## Ge2PbCl3F3 in C2/m
ML-HSE06 results
high-frequency dielectric constant: 3.40

## Cd2TiF6 in R-3, No. 148
ML-HSE06 results
high-frequency dielectric constant: 2.61

## Zr3Pd2PtO9 in Pbam, No. 55
ML-r²SCAN and r²SCAN+rVV10 results
high-frequency dielectric constant: 7.19

## Ba3SrSc2Nb2O12 in Pn-3m, No. 224
ML-HSEsol results
high-frequency dielectric constant: 4.45